Machine-learning estimates, not calculations

W(110) on HfSi2(101) (C49 structure) by estimated r²SCAN+rVV10 (remark: this method has passed no lab check, and failed one on pairs that react) => W_sep 3.95 J/m²
MoP(10-11) grown on rhombohedral MoS2(0001) by estimated r²SCAN+rVV10 (remark: this method failed a lab check: work of separation) => W_sep 1 J/m²
PrMg(110) grown on Zr5Te4(100) by estimated r²SCAN+rVV10 => W_sep 1.17 J/m²
ScSb(100) grown on Zr2InN(0001) by estimated r²SCAN+rVV10 => W_sep 2.8 J/m²
VP(10-10) grown on ScNi2(110) by estimated r²SCAN+rVV10 => W_sep 3.58 J/m²
Nb(110) on diamond-structured C(110) by estimated r²SCAN+rVV10 (remark: this method failed its lab check) => W_sep 5.67 J/m²
Fm-3m TiN(100) on R-3m NaLuS2(10-14) by estimated r²SCAN+rVV10 (remark: this method failed a lab check: work of separation) => W_sep 0.68 J/m²
AgMg(110) on InTaO4(010) (wolframite structure) by estimated r²SCAN+rVV10 (remark: this method failed a lab check: a work of adhesion's change between two substrates) => W_sep 1.77 J/m²
Fm-3m TiC(100) on P6/mmm AlB2(10-11) by estimated r²SCAN+rVV10 => W_sep 2.51 J/m²
Ba3Nb2O8(0001) grown on LiNbO2(0001) by estimated r²SCAN+rVV10 => W_sep 1.52 J/m²
Co(0001) on Sn-ended Zr2SnC(0001) (211 MAX structure) by estimated r²SCAN+rVV10 (remark: this method has passed no lab check, and failed one on pairs that react) => W_sep 3.31 J/m²
CrB4(100) grown on TiRu(110) by estimated r²SCAN+rVV10 => W_sep 5.49 J/m²
ZrSi2(021) grown on Ac(110) by estimated r²SCAN+rVV10 => W_sep 2.22 J/m²
P4/mmm NbRu(110) on I41md NbAs(001) by estimated r²SCAN+rVV10 => W_sep 5.07 J/m²
R3m InSe(0001) on Fm-3m CaSe(100) by estimated r²SCAN+rVV10 => W_sep 0.25 J/m²
RbTmS2(0001) grown on RbSmO2(10-14) by estimated r²SCAN+rVV10 => W_sep 0.4 J/m²
Pm-3m PdCu3(100) on Cmc21 Gd3GaO6(110) by estimated r²SCAN+rVV10 (remark: this method failed a lab check: work of separation) => W_sep 1.13 J/m²
I4/mcm TlInTe2(110) on Cmcm BaZnOS(010) by estimated r²SCAN+rVV10 => W_sep 0.38 J/m²
NbSe2(0001) grown on Ti2AlN(10-10) by estimated r²SCAN+rVV10 => W_sep 1.36 J/m²
I4/mmm K2HgO2(001) on Pca21 CoAsS(010) by estimated r²SCAN+rVV10 => W_sep 0.38 J/m²
ZrNi3(10-10) grown on YB6(111) by estimated r²SCAN+rVV10 => W_sep 3.3 J/m²
VB(010) grown on ScPt3(110) by estimated r²SCAN+rVV10 => W_sep 5.49 J/m²
ZrS2(0001) grown on MgTe(10-10) by estimated r²SCAN+rVV10 => W_sep 0.26 J/m²
CoAl(110) grown on PaIr3(110) by estimated r²SCAN+rVV10 => W_sep 5.04 J/m²